ML-r²SCAN gives intermetallic BaBi₂Ga₂ (space group I4/mmm, #139) a lowest bulk plasmon energy of 11.3 eV.

ML-r²SCAN gives Gd₄Zn₅Ni₄Sb₃Ru₃Rh₃ (space group I4̄, #82) a lowest bulk plasmon energy of 14.6 eV.